These calculated values have been blurred a little, so none is exact.

At the approximate HSE06 hybrid DFT level, the binding energy (positive if they attract) (Mg_Hf(-2) + Mg_Hf(-2) → Mg_Hf–Mg_Hf(-4)) for Mg on Hf's site next to Mg on Hf's site in HfO2 (Pca21) (remark: Mg_Hf–Mg_Hf(-4) may not be converged) is about -1.06 eV.
We report the approximate r²SCAN+rVV10 with HSE06 band edges hole barrier from the lower sheet into the upper for PtSeS on MoTeSe (remark: this method failed a lab check: barrier for holes) as 0.75 eV.
For the migration barrier (within the (0 0 1) plane) for Ptᵢ migration in rhombohedral YOF (net charge 0), the approximate r2SCAN meta-GGA value is 1.45 eV.
[approximate r2SCAN meta-GGA] The partition energy (inside Ge less inside Si) for Be in place of Ge or Si at the interface of Ge on Si(111) (1.95×10¹⁴ per cm²) is about -1.4 eV.
The shift of the electron barrier for C for Si in the film (site 6, with 6 Ti, 1 Ge and 1 Si as neighbours) at a contact of amorphous Ti0.33(Si,Ge)0.67 on Si0.5Ge0.5, sample 2, according to approximate r²SCAN (VASP, relaxed), is -0.17 eV.
This section concerns substitutional Sc on the Al, Ga or In site at the In₀.₅Al₀.₅P/In₀.₅Ga₀.₅P(001) heterointerface (1.55×10¹⁴ atoms/cm²), whose shift of the band offsets (In0.5Al0.5P less In0.5Ga0.5P) in approximate r2SCAN meta-GGA is about 0.02 eV.
Our approximate r2SCAN meta-GGA estimate of the energy relative to the main interface site (in place of Ga, in the third atomic layer of GaN) for Si in place of Al or Ga at the interface of Al0.25Ga0.75N on GaN(0001) (2.85×10¹⁴ per cm²) is -0.02 eV.
Density functional theory with approximate HSE06 hybrid DFT puts the binding energy (positive if they attract) (between neutral defects) for W on Hf's site next to Y on Hf's site in HfZrO4 (Pc, an ordered alloy) at 2.76 eV.
In the approximate r2SCAN meta-GGA description of Mn migration by the vacancy mechanism in W (Im-3m, bcc, on W's site, paired with a vacancy of W), the solute-vacancy binding energy (positive if they attract) is about 0.14 eV.
Density functional theory with approximate r2SCAN meta-GGA puts the segregation energy (from the interior of GaN) for interfacial N-site Bi in the In₀.₂₅Ga₀.₇₅N/GaN(0001) heterostructure (0.95×10¹⁴ atoms/cm²) at about -0.99 eV.
With exchange and correlation described by approximate HSE06 hybrid DFT, the conduction band offset (AlAs less GaAs) for the interface of AlAs on GaAs(001) is 0.29 eV.
The predicted solute-vacancy binding energy (positive if they attract) for V_Ir-mediated Sn_Ir diffusion in fcc Ir, using approximate r2SCAN meta-GGA, is about 0.5 eV.
For reference, the approximate r2SCAN meta-GGA migration barrier (in all three dimensions) for Bᵢ migration in rock salt MgO (triply positive) is 2.58 eV.
Our approximate r2SCAN meta-GGA estimate of the lowest energy found relative to the nearest pair (charge 0, 4.8 Å apart) for the C_As–Sn_In pair in CuAu-type In₀.₅Ga₀.₅As (ordered alloy structure) is about 0.01 eV.
Based on approximate r2SCAN meta-GGA, the energy relative to the main interface site (in place of Ge, in the second atomic layer of Si0.5Ge0.5) for Ga in place of Ge or Si at the interface of Si0.5Ge0.5 on Si(111) (1.95×10¹⁴ per cm²) (remark: the alloy is an ordered stand-in) is estimated at 0.0 eV.
The approximate r2SCAN meta-GGA number for the migration barrier (in all three dimensions) of Inᵢ migration in tetragonal SrTiO₃ (triply positive) is 0.3 eV.
